Learned estimates of DFT results for possibly hypothetical materials:

At the ML model of the study of adsorption in HSE06+D4 (starting from r2SCAN's structures) level, the (001) surface of Nb2Te [P4/nmm] shows a fluorine adsorption energy E$_{ads}$ at the HSE06-D4 level of 0.31 eV.
At the ML model of the study of adsorption in HSE06 (starting from r2SCAN's structures) level, the (310) surface of NaLi5MgTe4 [C2/c] shows an energy of chlorine adsorption with the Heyd–Scuseria–Ernzerhof (HSE06) functional of -0.29 eV.
According to ML-RPBE, a (111)-oriented surface of orthorhombic C2 Co1 Mg1 [Amm2] has a DFT (RPBE) adsorption energy for N* of -0.18 eV.
At the ML-r2SCAN meta-GGA level, a (001)-oriented surface of monoclinic As24 Cu7 Nb5 Ti14 [Pm] shows an E$_{ad}$ of H using r²SCAN of -0.19 eV.
According to ML-r2SCAN meta-GGA, a (110)-oriented surface of orthorhombic Al5 Mg2 Sb1 [Pbam] has a r2SCAN-calculated adsorption energy E$_{ads}$ for CO of -0.69 eV.
According to an ML model of the study of adsorption in HSE06+D4 (starting from r2SCAN's structures), the (010) surface of Cl3MnF7 [Cm] has a hydrogen adsorption energy E$_{ads}$ at the HSE06-D4 level of -1.16 eV.
According to ML-RPBE, the (130) surface of Ti3AuO [Cmcm] has a DFT (RPBE) adsorption energy for Cl* of -2.28 eV.
At the ML-RPBE level, a (201)-oriented surface of monoclinic Cr2 Ir5 Rh5 Ti4 [C2/m] shows a DFT (RPBE) adsorption energy for N* of -0.98 eV.
According to ML-BEEF-vdW, on RPBE's structures, a (20$\bar{1}$)-oriented surface of monoclinic Ni7 Pr1 [C2/m] has a BEEF-vdW chlorine adsorption energy E$_{ads}$ of -2.05 eV.
At the ML model of the study of adsorption in HSE06 (starting from r2SCAN's structures) level, the (112) surface of BaCaPt10 [Pmmm] shows an energy of hydrogen adsorption with the Heyd–Scuseria–Ernzerhof (HSE06) functional of -0.92 eV.
According to ML-RPBE, a (110)-oriented surface of orthorhombic Co1 In6 Ni1 [Cmmm] has a DFT (RPBE) adsorption energy for H* of -0.15 eV.
According to ML-RPBE, a (010)-oriented surface of orthorhombic Be1 In2 N4 Si1 [Pna2$_1$] has a DFT (RPBE) adsorption energy for N* of 1.66 eV.
At the ML model of the study of adsorption in HSE06 (starting from r2SCAN's structures) level, a (001)-oriented surface of tetragonal Au1 Mn1 Pt2 [I4/mmm] shows an energy of hydrogen adsorption with the Heyd–Scuseria–Ernzerhof (HSE06) functional of -0.43 eV.
At the ML model of the study of adsorption in HSE06 (starting from r2SCAN+rVV10's structures) level, a (311)-oriented surface of cubic La1 Lu1 Mg2 [Fm$\bar{3}$m] shows a ΔE$_{ads}$(CO) at the HSE06 level of -2.76 eV.
According to ML-BEEF-vdW, on RPBE's structures, a (001)-oriented surface of tetragonal Co1 Pt1 Rh4 [P4/mmm] has a BEEF-vdW nitrogen adsorption energy E$_{ads}$ of -0.24 eV.
At the ML-RPBE level, the (112) surface of CeAgSc2 [P4/nmm] shows a DFT (RPBE) adsorption energy for H* of -0.86 eV.
At the ML-RPBE level, a (010)-oriented surface of orthorhombic Be5 Cu1 Rh6 [Cmmm] shows a DFT (RPBE) adsorption energy for C* of 1.66 eV.
According to an ML model of the study of adsorption in HSE06+D4 (starting from r2SCAN's structures), a (100)-oriented surface of monoclinic N2 Sr1 Zr1 [P2$_1$/c] has a sulfur adsorption energy E$_{ads}$ at the HSE06-D4 level of -1.29 eV.
At the ML model of the study of adsorption in HSE06+D4 (starting from r2SCAN's structures) level, a (01$\bar{1}$3)-oriented surface of trigonal Ge3 Hf3 Zr2 [P3m1] shows a HSE06-D4 adsorption energy of CH$_3$ of -0.81 eV.
At the ML model of the study of adsorption in HSE06 (starting from r2SCAN's structures) level, a (110)-oriented surface of orthorhombic Hf1 N1 Ti2 [Cmcm] shows an energy of hydrogen adsorption with the Heyd–Scuseria–Ernzerhof (HSE06) functional of -1.30 eV.
According to ML-RPBE, a (010)-oriented surface of orthorhombic Cd4 Hg2 Pt3 Y2 [Cmmm] has a DFT (RPBE) adsorption energy for O* of 1.58 eV.
According to ML-RPBE, a (110)-oriented surface of orthorhombic Ni5 V3 [Cmmm] has a DFT (RPBE) adsorption energy for H* of -0.65 eV.
According to ML-RPBE, the (103) surface of La2YInN [P4/mmm] has a DFT (RPBE) adsorption energy for O* of -2.98 eV.
According to an ML model of the study of adsorption in HSE06 (starting from r2SCAN's structures), the (010) surface of BaGeN2 [Cmce] has an energy of oxygen adsorption with the Heyd–Scuseria–Ernzerhof (HSE06) functional of 1.53 eV.
According to ML-r2SCAN meta-GGA, a (010)-oriented surface of orthorhombic Ge1 Sb3 Se4 Ta12 [Cmmm] has an E$_{ad}$ of S using r²SCAN of -0.10 eV.
According to ML-RPBE, a (010)-oriented surface of orthorhombic In1 Ti4 [Cmcm] has a DFT (RPBE) adsorption energy for N* of -3.05 eV.
According to an ML model of the study of adsorption in HSE06+D4 (starting from r2SCAN's structures), a (010)-oriented surface of orthorhombic Na2 O4 W1 [Cmcm] has a hydrogen adsorption energy E$_{ads}$ at the HSE06-D4 level of 1.42 eV.
According to an ML model of the study of adsorption in HSE06 (starting from r2SCAN's structures), a (0001)-oriented surface of trigonal Gd2 Te3 [P$\bar{3}$m1] has a ΔE$_{ads}$(H$_2$O) at the HSE06 level of -0.35 eV.
At the ML-r2SCAN meta-GGA level, a (101)-oriented surface of monoclinic Pt25 Ti3 [P2/m] shows an E$_{ad}$ of H using r²SCAN of -0.69 eV.
At the ML model of the study of adsorption in HSE06+D4 (starting from r2SCAN's structures) level, a (203)-oriented surface of tetragonal La2 O15 Y4 Zr3 [P$\bar{4}$2$_1$m] shows a fluorine adsorption energy E$_{ads}$ at the HSE06-D4 level of -0.21 eV.
According to ML-RPBE, the (103) surface of HfAl3 [I4/mmm] has a DFT (RPBE) adsorption energy for H* of -0.43 eV.
According to ML-RPBE, a (11$\bar{2}$0)-oriented surface of rhombohedral Al1 Ir4 Sc1 Yb2 [R$\bar{3}$m] has a DFT (RPBE) adsorption energy for N* of -0.83 eV.